Surrogate-model predictions

Calculations on Be on Si's site next to Re on C's site in 4H-SiC (P63mc) with ML-estimated HSE06 (remark: shallow levels aren't counted) yield a (2+/+) CTL below the CBM of 3.02 eV.